Predictions of a model fitted to DFT (not calculations)

Within ML-r²SCAN, Na2BaBe4O6 in No. 130 (300 K) is found to have an isotopically pure lattice thermal conductivity of 2.8 W/(m K).
CoMn2O5 in Cc (at 300 K) was studied in ML-r²SCAN+U, where its isotopically pure lattice thermal conductivity equals 15 W/(m K).